Surrogate-model predictions

monoclinic InGaZnO4 (#10), vacancy–B defect pair (V_In–B_In), an ordered alloy
functional: ML-HSE
binding energy E_b ((B_In–V_In)• from B_In• + V_In×, positive means attraction): 1.1 eV

α-quartz SiO2 (#154), O–Sb defect pair (O_i–Sb_Si)
functional: ML-estimated HSE
binding energy E_b ((Sb_Si–O_i)× from Sb_Si• + O_i′, positive means attraction): 2.18 eV